Machine-learning estimates, not calculations

{"compound": "hexagonal ZrNi3(0001)/cubic TiRu(111) stack", "method": "estimated r2SCAN+rVV10", "work of separation (WoS) [J/m2]": 4.01}
{"compound": "SiO2(101) (I-42d)/rhombohedral MgAl2Se4(0001) stack", "method": "estimated r2SCAN+rVV10", "work of separation (WoS) [J/m2]": 0.89}
{"compound": "tetragonal Zr5Te4(110)/cubic ScS(100) stack", "method": "estimated r2SCAN+rVV10", "work of separation (WoS) [J/m2]": 0.98}
{"compound": "hcp Er(0001)/L12 ScRh3(111) stack", "method": "estimated r2SCAN+rVV10", "work of separation (WoS) [J/m2]": 3.94}
{"compound": "hexagonal CdSe(10-10)/matlockite-type BaHBr(001) stack", "method": "estimated r2SCAN+rVV10", "work of separation (WoS) [J/m2]": 0.35}
{"compound": "P-31c Ti6O(10-10) on I4/mcm Mo5Ge3(100)", "method": "estimated r2SCAN+rVV10", "work of separation (WoS) [J/m2]": 4.6}
{"compound": "NaCl-type InTe(111)/tetragonal Ga2AsP(100) [zincblende (110)] stack", "method": "estimated r2SCAN+rVV10", "remark": "this method failed a lab check: work of separation", "work of separation (WoS) [J/m2]": 0.75}
{"compound": "CuAu-type NbIr(101)/orthorhombic PtF4(010) stack", "method": "estimated r2SCAN+rVV10", "remark": "this method failed a lab check: work of separation", "work of separation (WoS) [J/m2]": 5.01}
{"compound": "In(101) on Ta-ended Ta2N(10−11) (ε-Fe2N structure)", "method": "estimated r2SCAN+rVV10", "remark": "this method has passed no lab check, and failed one on pairs that react", "interfacial cleavage energy [J/m2]": 3.11}
{"compound": "TiAl(101)/corundum-type In2O3(11−20) stack", "method": "estimated r2SCAN+rVV10", "remark": "this method failed a lab check: a work of adhesion's change between two substrates", "interfacial cleavage energy [J/m2]": 3.26}
{"compound": "monoclinic Ni3Sn4(001)/B2 SmRh(100) stack", "method": "estimated r2SCAN+rVV10", "work of separation (WoS) [J/m2]": 3.25}
{"compound": "orthorhombic FeAl3Si2(001)/cubic BaNbO3(100) stack", "method": "estimated r2SCAN+rVV10", "work of separation (WoS) [J/m2]": 2.48}